Estimates, from a fitted model

Columns: ML-estimated Debye characteristic temperature [K]; ML-estimated highest Γ-point phonon frequency [wavenumbers]
CsAg2H3 | 160 1393
Cd0.8Fe1.84GeTe2 | 200 277
Er2PdCo2 | 240 240
Al5S2 (P63/mmc, No. 194) | 460 413
CePd0.44Si1.56 | 320 392
Mg2SrAs2 | 350 271
Si3PtAu | 300 407
Pt0.49Re0.51 | 390 161
SrTa2Cu3O9 | 400 830
Ag0.2Cu0.8 | 300 237
GdMnPd | 220 210
Al0.87Co1.13 | 540 400
CuAs2 (Pnnm, No. 58) | 300 267
Nd5Mn2Al6 | 290 322
CeCu4Co | 280 277
Li3Tl2Cl9 | 170 384
Ni6Ge2.64P0.36 | 340 355
La0.8Nd0.2FeGe3 | 300 288
Eu3ZnFe6GeAs8 | 270 308
PdSn3.8Ga0.2 | 210 167
PrV13 | 330 331
HgAl1.7Ga0.3Se4 | 220 391
HfSi2Mo2C | 420 624
Ag2HgBr4 (I-4, No. 82) | 90 173